Machine-learning estimates, not calculations

ML-estimated r2SCAN+rVV10 gives Fm-3m Rh(100) on R-3m B6As(01-12) (remark: this method failed a lab check: work of separation) a work of separation (WoS) of 3.9 J m-2. ML-estimated r2SCAN+rVV10 predicts that tetragonal Pt₂Si(100)/rhombohedral PdCoO₂(0001) has a work of separation (WoS) of 4.2 J m-2. ML-estimated r2SCAN+rVV10 predicts that tetragonal MgF₂(110)/zinc-blende BN(110) has a work of separation (WoS) of 0.6 J m-2. ML-estimated r2SCAN+rVV10 predicts that Ga(010) deposited on MoSi₂(001) (remark: this method has passed no lab check, and failed one on pairs that react) has an interfacial cleavage energy of 2.2 J m-2. ML-estimated r2SCAN+rVV10 predicts that P-6m2 MoP(10-10) on R3m NiS(11-20) has a work of separation (WoS) of 1.6 J m-2. ML-estimated r2SCAN+rVV10 predicts that orthorhombic ScSi(010)/hexagonal Be(0001) has a work of separation (WoS) of 2.3 J m-2. ML-estimated r2SCAN+rVV10 predicts that hexagonal Be(0001)/full-Heusler Co₂MnAl(111) has a work of separation (WoS) of 4.8 J m-2. ML-estimated r2SCAN+rVV10 predicts that I4/mcm Ta2B(101) on P42/mnm TaO2(101) has a work of separation (WoS) of 3.4 J m-2. ML-estimated r2SCAN+rVV10 predicts that CsCl-type HoRh(111)/hexagonal Zr₅Al₃C(0001) has a work of separation (WoS) of 4 J m-2. ML-estimated r2SCAN+rVV10 gives D0a Cu₃Al(021)/bcc Cr(111) a work of separation (WoS) of 3.2 J m-2. ML-estimated r2SCAN+rVV10 gives orthorhombic perovskite BaTiO₃(100)/orthorhombic BaZnOS(010) a work of separation (WoS) of 0.6 J m-2. ML-estimated r2SCAN+rVV10 predicts that hexagonal Tc(0001)/zircon-type TbAsO₄(100) (remark: this method failed a lab check: work of separation) has a work of separation (WoS) of 1.2 J m-2. ML-estimated r2SCAN+rVV10 gives Pm-3m ScPd3(100) on Pnma CaZrO3(100) (remark: this method failed a lab check: work of separation) a work of separation (WoS) of 1.8 J m-2. ML-estimated r2SCAN+rVV10 gives orthorhombic Ir₃Si₄(100)/L12 ScRh₃(110) a work of separation (WoS) of 5 J m-2. ML-estimated r2SCAN+rVV10 gives P6/mmm NbAu2(11-20) on I4/mcm Hf2Si(101) a work of separation (WoS) of 3.8 J m-2. ML-estimated r2SCAN+rVV10 predicts that cubic PbTe(100)/orthorhombic Ca₂Ge(100) has a work of separation (WoS) of 0.8 J m-2. ML-estimated r2SCAN+rVV10 predicts that cubic LaPd₃(110)/orthorhombic Mo₂C(101) has a work of separation (WoS) of 3.4 J m-2. ML-estimated r2SCAN+rVV10 gives P63/mmc Zr(0001) on Pnma Sb2S3(100) (remark: this method failed a lab check: work of separation) a work of separation (WoS) of 3.3 J m-2. ML-estimated r2SCAN+rVV10 predicts that Pm-3m Sc3InN(110) on Pbam Ru5Si3(010) has a work of separation (WoS) of 3.6 J m-2. ML-estimated r2SCAN+rVV10 gives hexagonal Re(10-10)/tetragonal TiGa₃(101) a work of separation (WoS) of 4.2 J m-2. ML-estimated r2SCAN+rVV10 predicts that bcc Cr(100)/half-Heusler YNiSb(110) (remark: this method failed a lab check: work of separation) has a work of separation (WoS) of 2.2 J m-2. ML-estimated r2SCAN+rVV10 gives P63/mmc MnSb(10-10) on P-3m1 Ba3MgNb2O9(11-20) (remark: this method failed a lab check: work of separation) a work of separation (WoS) of 0.9 J m-2. ML-estimated r2SCAN+rVV10 gives anti-ThCr2Si2-type La₂BiO₂(101)/cubic ScSb(100) a work of separation (WoS) of 0.9 J m-2. ML-estimated r2SCAN+rVV10 gives full-Heusler Co₂MnSn(110)/tetragonal Ti₄O₅(101) a work of separation (WoS) of 3.1 J m-2.